# ML estimates for possibly hypothetical materials

ML-r2SCAN run on InTi/a-Al2O3 stack (remark: a learned potential made the glass) finished: W_sep (unrelaxed) = 0.99 J/m^2
ML-r2SCAN+rVV10 with HSE06 band edges run on GaAs(110) covered by ZrSiSe(001), fit 2 (remark: this method failed a lab check) finished: electron injection barrier = 0.89 eV